compound & space group & system & functional & remark & result \\
\hline
MgCdGe2As4 & I-4 & O on As's site & ML-DD-RSH-CAM & further charges may be stable & acceptor ionization energy (0/−1) 0.58 eV \\
NiAl(110) on BaWO4(001) (scheelite structure) & - & - & ML-r2SCAN+rVV10 & this method failed a lab check & work of interfacial separation per unit area 0.60 J m⁻² \\
MgGeN₂ & #61 & substitutional aluminum impurity at the magnesium site (Al_Mg) & an ML model of the study of a defect (r2SCAN, against HSE06's band edges, with one trapped carrier's self-interaction removed) & further charges may be stable & ΔHf of the defect at EF = E_VBM + Eg/2 in its most favorable growth limit 0.21 eV \\
Bi₂GeO₅ & #1 & (010)-oriented surface & ML-DFT (r2SCAN) & - & E_surf 0.60 J m⁻² \\
hydrogen in platinum at 600 K & - & - & ML-DFT (r2SCAN) & - & intergranular segregation free energy -0.14 eV \\
Zn₂CaSb₂ & #164 & substitutional lithium impurity at the calcium site (Li_Ca) & ML-DD-RSH-CAM & further charges may be stable & acceptor ionization energy (0/−1) 0.00 eV \\
CrB-type NiB(110) contact to orthorhombic Tl₂BeF₄(001) & - & - & ML-r2SCAN+rVV10 with HSE06 band edges & this method failed a lab check & n-SBH 2.12 eV \\
CrGe₃₂P₃₁ & #215 & - & ML-r2SCANh & - & predicted bandgap 0.76 eV \\
Nb3Cr3N & Fd-3m & - & ML-r2SCAN, quasi-harmonic to first order & - & mean linear thermal expansion coefficient at 300 K from r2SCAN 6.3 ×10⁻⁶ K⁻¹ \\
Ba2P2S6 & P21/c & (100) surface & ML-DFT (r2SCAN) & - & IP 5.81 eV \\
film of hexagonal SrCuAs(10-10) on cubic MgRh₂O₄(100) & - & - & ML-r2SCAN+rVV10 & this method failed a lab check & interface separation energy 2.54 J m⁻² \\
a-Al-Si-Ba-O-N (cation ratio Al:Si:Ba = 71:26:3, N/(N+O) = 0.4) & - & - & ML-r2SCAN with HSE06's shift & a learned potential made the glass; this method failed a lab check & predicted optical gap E_opt from Tauc extrapolation 4.82 eV \\